ML estimates for possibly hypothetical materials (not first-principles results).

* NbCsSe<sub>3</sub> [Cmc2<sub>1</sub>, #36], T = 300 K: ML-r2SCAN+rVV10 isotope-pure lattice thermal conductivity (LTC) 1.0 W/mK